Values estimated by a neural network for materials that may not exist.

## AcTh2Al14Pt2 (space group P63mc)
ML-DFT-r2SCAN results
permittivity at 633 nm (ε1): -5.6

## RhPdLa (space group P4/nmm)
ML-DFT-r2SCAN results
permittivity at 633 nm (ε1): 3.6

## Ti2Cu3Al (space group P63/mmc)
ML-DFT-r2SCAN results
permittivity at 633 nm (ε1): -5.2

## Nb3Au3Al2 (space group P63/mcm)
ML-DFT-r2SCAN results
permittivity at 633 nm (ε1): 1.7